Crystal, Space group, Case, Functional, Remark, Result
ThPt2Sn2, I4/mmm, (001) surface plane, ML-DFT (PBEsol), -, work function 3.61 eV
GaCrTiO6, P42nm, -, ML-r2SCAN+U, -, formation energy -2.29 eV per atom
CoPtCu, P4/nmm, -, ML-r2SCAN meta-GGA, -, formation energy -0.09 eV per atom
bilayer CuI(OH), -, -, ML-r2SCAN+rVV10, this method failed a lab check, work of separation 0.347 J/m²
Zr, P6/mmm, Te as a dilute alloying solute, ML-r2SCAN meta-GGA, -, heat of solution from its element -1.16 eV
Co4CBiSb, P3m1, -, ML-r2SCAN+rVV10, -, formation energy 0.17 eV per atom
cadmium sulfide (10-10) covered by trichromium silicide, -, -, ML-r2SCAN meta-GGA, -, interface energy 1.77 J/m²
CsCa2Cr2H11, I4/mmm, (001) surface plane, ML-r2SCAN meta-GGA, -, surface energy 0.40 J/m²